We used a machine-learned model to estimate what the named method would give for every value below; these are not calculations or measurements. Some random noise has been added.

This section concerns Cd(0001) on ReB₂(101̄0) with a sheet density of 4.6e14 N atoms per cm² where the two meet (remark: this method has passed no lab check, and failed one on pairs that react), whose relaxed work of separation (impurity left on the energetically preferred surface) in ML-predicted r2SCAN+rVV10 is about 1.6 J/m^2.
If you need the relaxed work of adhesion for an overlayer of CuPd(110) on RuO₂(100) with H impurities at 1.1e15 cm⁻² at the buried interface (remark: not checked against measurements), ML-predicted r²SCAN gives 1.2 J/m^2.
Going by ML-predicted HSE06, the E_bind for neutral defects (energy cost of separating the pair) for Be on W's site next to interstitial O in 2H-WSe2 (P63/mmc) should be about 1.4 eV.
If ML-predicted r²SCAN is used for substitutional C at the buried interface of WSi₂-covered Si(100) (remark: an idealized interface), the resulting segregation energy (energy change on moving the dopant from inside the semiconductor to its most stable interface site) is about 0.3 eV.
For the binding energy (positive if they attract) (between neutral defects) of the Al–H complex (Al_i–H_i) in theta-aluminum oxide, ML-predicted HSE06 yields about 2.33 eV.
The interstitial trapping energy (energy before capture minus energy after, neutral charge states throughout) obtained with ML-predicted HSE06 for the complex formed when interstitial S joins a cluster of three Ge substituted next to a vacancy in diamond cubic Si (Fd3̄m) is 5.2 eV.
We report the ML-predicted HSE06 binding energy of the complex (neutral defects, positive = bound) for the gold–iron complex (Auᵢ–Feᵢ) in germanium as 0.4 eV.
In ML-predicted HSE06, the binding energy (positive if they attract) (between neutral defects) associated with a defect pair of a substitutional Na dopant and an interstitial S atom in silicon-I is 3.3 eV.
As for a vacancy of Ge next to Sb on Ge's site in zinc-blende SiGe (F-43m, an ordered alloy), the association energy (energy cost of separating the pair) for neutral pair from neutral constituents with ML-predicted HSE06 comes out at about 1.23 eV.
With the ML-predicted r2SCAN+rVV10 functional, the work of separation (relaxed, with the impurity staying on whichever surface gives the lower energy) for the Nb(110)/SnO₂(100) interface with P at 0.42 monolayer coverage (remark: this method failed a lab check: a work of adhesion's change between two substrates) works out to about 2.0 J/m^2.
